{"compound": "monoclinic C13H15O4As", "space_group": "P21", "method": "ML-r²SCAN+rVV10", "estimated least direct gap [eV]": 3.84}
{"compound": "LaPrVPO8", "space_group": "P63/mmc", "method": "ML-r²SCAN", "remark": "4f levels left out", "estimated least direct gap [eV]": 2.54}
{"compound": "rhombohedral BOYS", "space_group": "R-3", "method": "ML-r²SCAN", "estimated least direct gap [eV]": 5.44}
{"compound": "K2Y3Bi3Br4O8", "space_group": "Amm2", "method": "ML-r²SCAN", "estimated least direct gap [eV]": 3.09}
{"compound": "monoclinic KC2N2I", "space_group": "C2/m", "method": "ML-HSE06", "estimated least direct gap [eV]": 5.53}
{"compound": "monoclinic ZnBe2MnAs2I2", "space_group": "Cm", "method": "ML-HSE06", "estimated least direct gap [eV]": 2.38}
{"compound": "CaThNb2O8", "space_group": "C2", "method": "ML-HSE06", "estimated least direct gap [eV]": 5.28}
{"compound": "monoclinic Pb2O2I", "space_group": "C2/m", "method": "ML-HSE06", "estimated least direct gap [eV]": 1.76}
{"compound": "orthorhombic W4ZnBa11N16", "space_group": "Aea2", "method": "ML-r²SCAN", "estimated least direct gap [eV]": 2.24}
{"compound": "monoclinic UNa5O5", "space_group": "C2/m", "method": "ML-r²SCAN", "estimated least direct gap [eV]": 1.28}
{"compound": "rhombohedral Ba6YCrB6Te18", "space_group": "R-3", "method": "ML-HSE06", "estimated least direct gap [eV]": 1.36}
{"compound": "hexagonal Hf2LiS2IO6", "space_group": "P-62m", "method": "ML-HSE06", "estimated least direct gap [eV]": 2.99}
{"compound": "monoclinic Cu2Y4O7", "space_group": "C2/m", "method": "ML-HSE06", "estimated least direct gap [eV]": 3.80}
{"compound": "rhombohedral W2TaSeS4Cl", "space_group": "R3m", "method": "ML-r²SCAN+rVV10", "estimated least direct gap [eV]": 0.89}
{"compound": "tetragonal P3BrCl14", "space_group": "I4/m", "method": "ML-r²SCAN+rVV10", "estimated least direct gap [eV]": 2.23}
{"compound": "KAgZnS2", "space_group": "P2/c", "method": "ML-r²SCAN+rVV10", "estimated least direct gap [eV]": 2.49}
{"compound": "ZrMn2O5", "space_group": "Pbam", "method": "ML-HSE06", "estimated least direct gap [eV]": 3.15}
{"compound": "K2WCl2F4", "space_group": "C2/m", "method": "ML-HSE06", "estimated least direct gap [eV]": 2.48}
{"compound": "triclinic BiLuLa6O12", "space_group": "P1", "method": "ML-r²SCAN+rVV10", "estimated least direct gap [eV]": 3.32}
{"compound": "cubic SrRaSi", "space_group": "F-43m", "method": "ML-r²SCAN", "estimated least direct gap [eV]": 0.52}
{"compound": "trigonal MgGe4O5", "space_group": "P3m1", "method": "ML-GW (G₀W₀@r²SCAN)", "estimated least direct gap [eV]": 3.42}
{"compound": "tetragonal Mg11P4Te5", "space_group": "I-4m2", "method": "ML-HSE06", "estimated least direct gap [eV]": 2.41}
{"compound": "rhombohedral BaGe7P12", "space_group": "R-3", "method": "ML-HSE06", "estimated least direct gap [eV]": 1.79}
{"compound": "K3Er2IrS6", "space_group": "C2/m", "method": "ML-HSE06", "remark": "4f levels left out", "estimated least direct gap [eV]": 2.94}